These calculated values have been blurred a little, so none is exact.

Property: ΔE for impurity transfer (bulk Si → bulk Si0.5Ge0.5); system: Ga substituting for Ge or Si at the Si0.5Ge0.5/Si(111) heterointerface (2D concentration of 1.95×10¹⁴ atoms per cm²) (remark: the alloy is an ordered stand-in); approximate DFT (r2SCAN) value: about -0.3 eV.
For N substituting for Ge or Si at the Ge/Si(110) heterointerface (2D concentration of 1.59×10¹⁴ atoms per cm²) (remark: another sort of site lies lower), we find the approximate DFT (r2SCAN) dopant segregation energy (interface minus Si bulk) to be -0.18 eV.
The predicted energy of segregation from the bulk for the boron dopant occupying germanium site 3, surrounded by 4 Ti and 3 Si, in the film of an a-Ti0.50(Si,Ge)0.50-on-Si0.5Ge0.5 contact (wide sample 3), using approximate r2SCAN (VASP, relaxed), is -1.00 eV.
With the approximate r2SCAN+rVV10 with HSE06 band edges functional, the valence band offset ΔE_v (positive if lower in AlGaAs2) for I-4 Cu2ZnSnSe4(100) on P-4m2 AlGaAs2(001) [zincblende (100)] works out to about 0.4 eV.
Approximate DFT (r2SCAN) charge-state transition level (6+/4+) referenced to the VBM for a nitrogen atom occupying an oxygen lattice site adjacent to an aluminum atom occupying a silicon lattice site in zircon-type ZrSiO4 (remark: Al_Si–N_O(+6) has rearranged away from the named sites; Al_Si–N_O(+6) may not be converged; Al_Si–N_O(+4) has rearranged away from the named sites): 0.4 eV.
For a gallium vacancy in zinc-blende gallium monophosphide (remark: v_Ga can rearrange into a lower defect), the charge-state transition level (-/2-) referenced to the VBM at the approximate DFT (r2SCAN) level of theory is 0.6 eV.
Within approximate hybrid DFT (HSE06), the energy of the highest-lying transition state in which the impurity atom moves for migration of the B_{La}–V_{La} pair in lanthanum sesquioxide (La2O3) (P-3m1, hexagonal, q = -3) comes to 1.40 eV.
Here the energy barrier for migration within the (0 0 1) plane for interstitial iron (Fe_{i}) diffusion in lanthanum sesquioxide (La2O3) (P-3m1, hexagonal, q = +3, unpaired electrons: 5) (remark: The lowest form's or the saddle's largest moves, in the smaller cell and then in HSE06, add up to over 0.8 Å, so HSE06's value is less sure) is given by approximate DFT (r2SCAN) as 1.3 eV.
The value we adopt for the approximate DFT (r2SCAN) ΔE for impurity transfer (bulk Si → bulk Si0.5Ge0.5) of Cu_i at the Si0.5Ge0.5/Si(111) heterointerface (2D concentration of 1.95×10¹⁴ atoms per cm²) (remark: another sort of site lies lower; the alloy is an ordered stand-in) is about 0.22 eV.
